Task: estimate the ML-r²SCAN+rVV10 result for a GaSe(0001) [P6₃/mmc]/MnIr(101) stack (remark: this method failed a lab check).
Answer: interfacial work of separation 0.94 J m-2

Q: What does ML-r²SCAN+rVV10 give for Cmcm Hf3AlN(001) on 4H SiC(11-20) (remark: this method failed a lab check)?
A: The interfacial work of separation is 3.31 J m-2.

Task: estimate the ML-r²SCAN+rVV10 result for a CoPt(101)/Bi₂Te₂S(0001) stack (remark: this method failed a lab check).
Answer: interfacial work of separation 1.11 J m-2

Task: estimate the ML-r²SCAN+rVV10 result for a WSi₂(110)/rhombohedral LaAlO₃(01-12) stack, fit 3 (remark: this method failed a lab check).
Answer: interfacial work of separation 1.36 J m-2

Task: estimate the ML-r²SCAN+rVV10 result for an InN(10-10)/BaGeO₃(001) stack (remark: this method failed a lab check).
Answer: interfacial work of separation 1.07 J m-2

Q: What does ML-r²SCAN+rVV10 give for an InSe(0001) [P-6m2]/Pd₃P₂S₈(0001) stack (remark: this method failed a lab check)?
A: The interfacial work of separation is 0.12 J m-2.

Task: estimate the ML-r²SCAN+rVV10 result for Fm-3m SrS(100) on R-3m YOF(0001) (remark: this method failed a lab check).
Answer: interfacial work of separation 0.44 J m-2

Q: What does ML-r²SCAN+rVV10 give for Pm-3m CsPbF3(100) on Pbcn W2C(010) (remark: this method failed a lab check)?
A: The interfacial work of separation is 1.63 J m-2.

Q: What does ML-r²SCAN+rVV10 give for P63/mmc NiSb(10-11) on Cmcm HfGe2(010), fit 3 (remark: this method failed a lab check)?
A: The interfacial work of separation is 2.77 J m-2.

Task: estimate the ML-r²SCAN+rVV10 result for a cubic GeTe(100)/SnNb₂O₆(100) stack (remark: this method failed a lab check).
Answer: interfacial work of separation 0.35 J m-2

Q: What does ML-r²SCAN+rVV10 give for F-43m SiC(110) on P-4m2 CdZnTe2(100) [zincblende (110)], fit 2 (remark: this method failed a lab check)?
A: The interfacial work of separation is 1.16 J m-2.

Q: What does ML-r²SCAN+rVV10 give for a NaNO₃(10-14)/BaAg₂(011) stack (remark: this method failed a lab check)?
A: The interfacial work of separation is 0.85 J m-2.

Task: estimate the ML-r²SCAN+rVV10 result for a hexagonal GaN(10-10)/hexagonal BN(0001) stack (remark: this method failed a lab check).
Answer: interfacial work of separation 0.39 J m-2

Q: What does ML-r²SCAN+rVV10 give for a W₂C(010)/YH₂(111) stack (remark: this method failed a lab check)?
A: The interfacial work of separation is 2.98 J m-2.

Task: estimate the ML-r²SCAN+rVV10 result for P21/m ZrSe3(001) on Fm-3m CaSe(100) (remark: this method failed a lab check).
Answer: interfacial work of separation 0.35 J m-2

Q: What does ML-r²SCAN+rVV10 give for C2/m BiS2(10-1) on P4/nmm TmOI(001) (remark: this method failed a lab check)?
A: The interfacial work of separation is 0.25 J m-2.